Machine-learning estimates, not calculations

We ran ML-r2SCAN+rVV10 on Pm-3m HoHg(110) covered by Fd-3m NdMg₂(100) and found that its work of separation is 2 J/m².

We ran ML-r2SCAN+rVV10 on P4₂/mnm GeO₂(110) covered by Imma BaPbO₃(100) and found that its work of separation is 1.24 J/m².

We ran ML-r2SCAN+rVV10 on P6₃/mmc C(0001) covered by P6₃/mmc Hf(0001) and found that its work of separation is 1.42 J/m².

We ran ML-r2SCAN+rVV10 on C2/m TaSb₂(001) covered by P4/mmm CuAu(110) and found that its work of separation is 2.77 J/m².

When Fddd TiSi₂(111) covered by I4/m Zr₅Te₄(110) is calculated with ML-r2SCAN+rVV10, the work of separation is 1.13 J/m².

We ran ML-r2SCAN+rVV10 on R-3c AlF₃(0001) covered by P-3m1 MgI₂(0001) and found that its work of separation is 0.17 J/m².

We ran ML-r2SCAN+rVV10 on P4/nmm SrTiN₂(001) covered by P4/mmm CuAu(001) (remark: this method failed a lab check: work of separation) and found that its work of separation is 1.64 J/m².

We ran ML-r2SCAN+rVV10 on C2/c GdNbO₄(110) covered by Fm-3m KCl(110) and found that its work of separation is 0.96 J/m².

When P4mm PbTiO₃(100) covered by P6₃/mmc Ti(10-10) is calculated with ML-r2SCAN+rVV10 (remark: this method failed a lab check: work of separation), the work of separation is 3.41 J/m².

We ran ML-r2SCAN+rVV10 on I4/mcm Ta₂B(101) covered by Im-3m Fe(100) and found that its work of separation is 4.83 J/m².

We ran ML-r2SCAN+rVV10 on F-43m AlP(110) covered by Fd-3m MgAl₂O₄(100) and found that its work of separation is 2.43 J/m².

When P4/nmm LaSF(001) covered by Fd-3m Fe₃O₄(100) is calculated with ML-r2SCAN+rVV10 (remark: this method failed a lab check: work of separation), the work of separation is 1.1 J/m².

When R-3m Ba2NF(10-14) on P4/nmm LaCuOS(102) is calculated with ML-r2SCAN+rVV10, the work of separation is 1.05 J/m².

We ran ML-r2SCAN+rVV10 on Fm-3m AcH2(111) on I41/amd Sn(110) and found that its work of separation is 1.29 J/m².

We ran ML-r2SCAN+rVV10 on Fm-3m Rb₂S(110) covered by P-4m2 AlInP₂(001) [zincblende (100)] and found that its work of separation is 0.77 J/m².

When Fm-3m Cu(100) covered by Fd-3m MgCu₂(100) is calculated with ML-r2SCAN+rVV10, the work of separation is 3.2 J/m².

We ran ML-r2SCAN+rVV10 on P-3m1 BaMg₂Sb₂(0001) covered by Pn-3m SiC₂N₄(111) and found that its work of separation is 1.06 J/m².

When the interface between Cd(0001) and sinoite-structured Si₂N₂O(010) is calculated with ML-r2SCAN+rVV10 (remark: this method failed its lab check), the work of separation is 0.94 J/m².

We ran ML-r2SCAN+rVV10 on Pm-3m CuAu₃(110) covered by P2₁/m HfTe₃(001) and found that its work of separation is 1.25 J/m².

We ran ML-r2SCAN+rVV10 on P6₃/mmc InSe(0001) covered by Fm-3m Pt(110) (remark: this method failed a lab check: work of separation) and found that its work of separation is 1.27 J/m².

We ran ML-r2SCAN+rVV10 on P-4m2 InGaP2(112) [zincblende (110)] on R3c BiFeO3(11-20) and found that its work of separation is 1.64 J/m².

When I4/mmm La₂BiO₂(101) covered by P6₃/mcm Ti₅Si₃(10-10) is calculated with ML-r2SCAN+rVV10, the work of separation is 2.3 J/m².

We ran ML-r2SCAN+rVV10 on Cmcm ScGe(111) on Fm-3m DyH2(111) and found that its work of separation is 1.48 J/m².

We ran ML-r2SCAN+rVV10 on Fd-3m YNi2(111) on P63/mmc Zr(0001) and found that its work of separation is 3.33 J/m².